| crystal | theory | unrelaxed work of adhesion [J/m^2] |
|---|---|---|
| 1L WSSe (S side down)/Au(110) | ML-r2SCAN+rVV10 | 0.76 |
| 1L WSi2N4/IrO2(110) | ML-r2SCAN+rVV10 | 0.55 |
| monolayer PtSe2 on CoSi2(111) | ML-r2SCAN+rVV10 | 0.71 |
| 1L InSe/Pb(111) | ML-r2SCAN+rVV10 | 0.35 |